Surrogate-model predictions

We ran surrogate HSE06 hybrid DFT on Re migration by the vacancy mechanism in SiC (space group P63mc) (4H, on Si's site, paired with a vacancy of Si, charge 0) and found that its migration barrier is 4.8 eV.